- orthorhombic Au2 In5 Sr1 in Immm: ML-r2SCAN incompressibility 58 GPa
- PtSn2/c-BN(001) interface: ML-r2SCAN specific interface energy γi 4.8 J/m2